Surrogate-model predictions

Task: estimate the surrogate HSE06 result for the (Be_{i} + Nb_{Al}) complex in theta-aluminium oxide (remark: shallow levels aren't counted).
Answer: (+3/+4) level's depth below the conduction band minimum 4.04 eV

Task: estimate the ML-predicted HSE06 result for the (C_{i} + Bi_{Si}) complex in zinc-blende Si0.5Ge0.5 (an ordered alloy) (remark: shallow levels aren't counted).
Answer: (-1/0) level's depth below the conduction band minimum 0.45 eV